Machine-learning estimates, not calculations

ML-predicted r²SCAN+rVV10 predicts that the CaCu5-type ThIr5 (0001)/fcc Au (100) interface has an ideal work of separation (W_sep) of 3.43 J m-2. ML-predicted r²SCAN+rVV10 gives the orthorhombic InS (101)/orthorhombic Li2PdO2 (001) interface an ideal work of separation (W_sep) of 0.54 J m-2. ML-predicted r²SCAN+rVV10 gives the hexagonal Zn (0001)/monoclinic InTaO4 (010) interface (remark: this method failed a lab check: work of separation) an ideal work of separation (W_sep) of 0.9 J m-2. ML-predicted r²SCAN+rVV10 gives the AlB2-type YSi2 (10-10)/rhombohedral RbDyS2 (0001) interface (remark: this method failed a lab check: work of separation) an ideal work of separation (W_sep) of 0.27 J m-2. ML-predicted r²SCAN+rVV10 predicts that I4/m Nb5Se4(100) on Fm-3m Ag(111) has an ideal work of separation (W_sep) of 0.66 J m-2. ML-predicted r²SCAN+rVV10 predicts that the hexagonal Tb (0001)/zircon-type TbVO4 (100) interface (remark: this method failed a lab check: work of separation) has an ideal work of separation (W_sep) of 2.25 J m-2. ML-predicted r²SCAN+rVV10 predicts that P-6m2 MoC(11-20) on P-3m1 Ti2O(10-10) has an ideal work of separation (W_sep) of 5.81 J m-2. ML-predicted r²SCAN+rVV10 predicts that I41/amd Mo2N(001) on Im-3m K(110) has an ideal work of separation (W_sep) of 0.84 J m-2. ML-predicted r²SCAN+rVV10 gives the orthorhombic Rb2S5 (001)/orthorhombic RuSb2 (101) interface an ideal work of separation (W_sep) of 0.93 J m-2. ML-predicted r²SCAN+rVV10 gives the hexagonal HfB2 (10-11)/cubic K2Pt (111) interface (remark: this method failed a lab check: work of separation) an ideal work of separation (W_sep) of 1.63 J m-2. ML-predicted r²SCAN+rVV10 predicts that Fm-3m YSb(100) on Im-3m W(100) has an ideal work of separation (W_sep) of 3.57 J m-2. ML-predicted r²SCAN+rVV10 gives the cubic MgPd (110)/cubic TiPtSn (100) interface (remark: this method failed a lab check: work of separation) an ideal work of separation (W_sep) of 2.25 J m-2. ML-predicted r²SCAN+rVV10 predicts that the tetragonal InGaSb2 (100) [zincblende (110)]/antiperovskite Sr3BiN (110) interface has an ideal work of separation (W_sep) of 0.84 J m-2. ML-predicted r²SCAN+rVV10 gives P63/mmc Sr(10-11) on I4/mmm In(001) an ideal work of separation (W_sep) of 1.41 J m-2. ML-predicted r²SCAN+rVV10 predicts that CuZn(110) on NiSi2(111) (fluorite structure) (remark: this method has passed no lab check, and failed one on pairs that react) has a separation work of 2.46 J m-2. ML-predicted r²SCAN+rVV10 predicts that the cubic ZnGa2O4 (100)/rock-salt KH (100) interface has an ideal work of separation (W_sep) of 1.29 J m-2. ML-predicted r²SCAN+rVV10 gives the cubic ScPt3 (100)/hexagonal V2AlC (0001) interface an ideal work of separation (W_sep) of 5.39 J m-2. ML-predicted r²SCAN+rVV10 predicts that the orthorhombic Cu3Ge (001)/4H-CdBr2 (0001) interface (remark: this method failed a lab check: work of separation) has an ideal work of separation (W_sep) of 0.29 J m-2. ML-predicted r²SCAN+rVV10 gives the tetragonal Ga2Te5 (100)/rhombohedral RbSmS2 (0001) interface an ideal work of separation (W_sep) of 0.31 J m-2. ML-predicted r²SCAN+rVV10 gives P-3m1 SrZn2P2(10-11) on I4/mmm Ca4P2O(110) an ideal work of separation (W_sep) of 1 J m-2. ML-predicted r²SCAN+rVV10 gives Fm-3m Ag(111) on R-3m PdCoO2(01-15) an ideal work of separation (W_sep) of 2.22 J m-2. ML-predicted r²SCAN+rVV10 gives the monoclinic As2Se3 (010)/orthorhombic SrZrO3 (001) interface an ideal work of separation (W_sep) of 0.51 J m-2. ML-predicted r²SCAN+rVV10 gives the bcc Na (111)/trigonal Er2O2Se (0001) interface (remark: this method failed a lab check: work of separation) an ideal work of separation (W_sep) of 0.78 J m-2. ML-predicted r²SCAN+rVV10 predicts that Pm-3m HoRh(110) on P3221 SiO2(01-11) (remark: this method failed a lab check: work of separation) has an ideal work of separation (W_sep) of 2.58 J m-2.